| Compound | Theory | Remark | n-type Schottky barrier height [eV] |
|---|---|---|---|
| monolayer α-In2Se3 (tetrahedral In down) on TiTe2 | ML-r²SCAN+rVV10 with HSE06 band edges | this method failed a lab check | 1.00 |
| TiN(100)/ZrS3 monolayer junction | ML-r²SCAN+rVV10 with HSE06 band edges | this method failed a lab check | 0.15 |
| NiSi2(110)/SnS monolayer junction | ML-r²SCAN+rVV10 with HSE06 band edges | this method failed a lab check | 1.14 |
| monolayer ZrSe2 on Cu(110) | ML-r²SCAN+rVV10 with HSE06 band edges | this method failed a lab check | 0.24 |
| monolayer SnS on Mg(10-10) | ML-r²SCAN+rVV10 with HSE06 band edges | this method failed a lab check | 0.55 |
| monolayer α-In2Se3 (octahedral In down) on Pd(111) | ML-r²SCAN+rVV10 with HSE06 band edges | this method failed a lab check | -0.20 |
| Y(0001)/MoS2 monolayer junction | ML-r²SCAN+rVV10 with HSE06 band edges | this method failed a lab check | 0.53 |
| monolayer PdSe2 on Ag(110) | ML-r²SCAN+rVV10 with HSE06 band edges | this method failed a lab check | 0.69 |
| Bi(0001)/antimonene monolayer junction | ML-r²SCAN+rVV10 with HSE06 band edges | this method failed a lab check | 0.56 |
| Ru(11-20)/PtTe2 monolayer junction | ML-r²SCAN+rVV10 with HSE06 band edges | this method failed a lab check | 1.21 |
| VN(100)/MoSSe monolayer (S side down) junction | ML-r²SCAN+rVV10 with HSE06 band edges | this method failed a lab check | 0.20 |
| Cu(111)/HfSe2 monolayer junction | ML-r²SCAN+rVV10 with HSE06 band edges | this method failed a lab check | 0.17 |
| TiS2/ZrNCl monolayer junction | ML-r²SCAN+rVV10 with HSE06 band edges | this method failed a lab check | 1.37 |
| Sn(100)/Bi2Se3 monolayer junction | ML-r²SCAN+rVV10 with HSE06 band edges | this method failed a lab check | -0.78 |
| monolayer WSi2N4 on NbC(100) | ML-r²SCAN+rVV10 with HSE06 band edges | this method failed a lab check | 0.48 |
| VN(100)/WSSe monolayer (S side down) junction | ML-r²SCAN+rVV10 with HSE06 band edges | this method failed a lab check | 0.24 |